Machine-learning estimates for known or invented materials (not simulated directly):

With ML-DFT (r2SCAN), we obtain for Eu2Ta2Ni2N3 (P-6m2) an estimated energy band gap of 0.00 eV.